Neural-network predictions (not calculations).

ML-DFT-r2SCAN run on Rb2S9Si3Sn (space group P6_3/m), at 300 K finished: frequency at 90% cumulative lattice thermal conductivity = 151 cm⁻¹
ML-r²SCAN+rVV10 shifted to the HSE06 gap run on Br6Li2TeZn (space group R3) finished: linear absorption coefficient (direct transitions, 589 nm) = 0.0 per μm
ML-DFT-r2SCAN run on TiWNi6 (space group P-6m2) finished: optical absorption per unit volume of a small spherical particle in water between 700 and 1350 nm = 2.44 μm²/μm³
ML-r²SCAN+rVV10 run on Ba2SeS (space group R-3m) finished: B = 43 GPa
ML-DFT-r2SCAN run on BaGa2GeSe6 (space group P1) finished: refr. index = 2.53
ML-DFT-r2SCAN run on Hf3Ti3SiN4 (space group Cmcm) finished: daylight transmittance of a 10 nm film = 28.5 %
ML-r²SCAN+U run on Bi2O2PbS2Zr (space group Pc) finished: speed of sound (transverse waves) = 1.61 km s⁻¹
ML-r²SCAN, against HSE06's band edges run on AlAs4LiSi2 (space group Pc), Na_Li finished: ionisation energy of the defect's deepest level with respect to the closer band edge = 0.252 eV
ML-DFT-r2SCAN run on Al2Cu15Sr2 (space group R-3m) finished: worst-axis ρ_0λ = 16.1 ×10⁻¹⁶ Ω m²
ML-DFT-r2SCAN run on YTa9Si4 (space group I4/mmm) finished: R(633 nm) = 53.5 %
ML-r²SCAN+rVV10 run on Br4K2Se (space group I4/mmm) finished: m_e* in the ab plane = 0.40 mₑ
ML-DFT-r2SCAN run on BiCu2O4 (space group C2/c), neutral Vac_O finished: change in net spin moment caused by a single vacancy = 0.002 μ_B